amorphous Se oxide / ML-r2SCAN (remark: a learned potential made the glass) / predicted E_g (with band tails) 3.0 eV
non-crystalline Si0.41Al0.4La0.19OxNy (N/(N+O) = 0.12) / ML-HSE06 (remark: a learned potential made the glass) / predicted E_g (with band tails) 4.7 eV
non-crystalline Al0.56Ta0.29Sc0.15O1.79 / ML-HSE06 (remark: a learned potential made the glass) / predicted E_g (with band tails) 5.1 eV
amorphous Al49Ta38Sb13 oxide / ML-HSE06 (remark: a learned potential made the glass) / predicted E_g (with band tails) 4.8 eV